Surrogate-model predictions

ML-estimated HSE06 predicts that Li at an interstitial site directly beside Be at an interstitial site in 3C-SiC [F-43m] has a pair binding energy (Be_i(0) + Li_i(+1) → Be_i–Li_i(+1)) of 0.45 eV. ML-estimated HSE06 predicts that mobile interstitial Se, q = -2 in ZrO2 (tetragonal) has a migration barrier of 1.4 eV. estimated HSE06 gives the nearest-neighbour configuration of the Mg-on-Zr substitution and Be on the Zr sublattice in HfZrO4 [Pc] (an ordered alloy) a binding energy (positive if they attract) (Fermi level at the conduction band's bottom) of -0.34 eV. ML-estimated HSE06 predicts that interstitial Co next to interstitial Fe in c-Si (remark: shallow levels aren't counted) has a transition level below conduction band (+2/+1) of 0.87 eV.